Rough figures, taken from calculations and perturbed at random

The C_O-F_O pair in Hf0.5Zr0.5O2 in hafnia's polar orthorhombic form, with Hf and Zr in alternate (001) planes was studied in approximate HSE06 (remark: the host may rearrange around C_O–F_O(+5); the host may rearrange around C_O(+4)), where its binding energy at E_F = mid-gap equals -0.11 eV. Within approximate HSE06, N substituting for O paired with Sr on the La site in hexagonal La2O3 (remark: the host may rearrange around N_O–Sr_La(+2); the host may rearrange around N_O(+3); N_O(+3) may not be converged) is found to have a binding energy of the +2 complex of 0.85 eV. Within approximate HSE06, a C_O substitution next to Mg on the Si site in α-quartz SiO2 is found to have a binding energy (attraction positive) for C_O(0) + Mg_Si(-2) → C_O–Mg_Si(-2) of -0.47 eV. Within approximate HSE06, Ag on the Cd site next to a Cl atom occupying a Te site in zinc-blende CdTe (F-43m) is found to have a binding energy for all-neutral constituents of 1.98 eV. Within approximate HSE06, the 1NN complex of the Ge monovacancy with the P-on-Ge substitution in germanium is found to have a neutral binding energy of 1.6 eV. A complex of cadmium substituting for gallium and scandium replacing a gallium atom in wurtzite GaN (P63mc) was studied in approximate HSE06, where its binding energy (positive if they attract) (between neutral defects) equals 0.33 eV. Titanium replacing a hafnium atom beside phosphorus in place of one silicon atom in zircon-type HfSiO4 was studied in approximate HSE06, where its binding energy when E_F lies at mid-gap equals 0.36 eV. A complex of arsenic replacing a gallium atom and a vacancy on the gallium site in zinc-blende GaAs was studied in approximate HSE06 (remark: As_Ga–v_Ga(+1) can rearrange into a lower defect; As_Ga–v_Ga can rearrange into a lower defect), where its +1/0 level relative to the VBM equals 0.46 eV.